Estimated by a model fitted to DFT

alpha-Al2O3 in R-3c, Zn on Al's site next to interstitial Cl
functional: ML-estimated HSE06 hybrid DFT
remark: shallow levels aren't counted
charge-state transition level (+/0) referenced to the VBM: 0.98 eV

HfO2 in Pca21, Nb on Hf's site next to interstitial Ni
functional: ML-estimated HSE06 hybrid DFT
complex binding energy (Fermi level at the host's own trapped hole's level, energy released on pairing): -0.86 eV